formula, symmetry, system, method, remark, result
Ga1 Sb1, F4̄3m, "Zn_{Ga} center, at the chemical potential limit most favorable to the defect", ML-r2SCAN+rVV10 with HSE06 band edges, further charges may be stable, formation energy (E_F = E_g/2) -0.21 eV
Zn12Sn5Si7N24, P1, -, ML-r2SCAN+rVV10, -, electron band mass 0.273 mₑ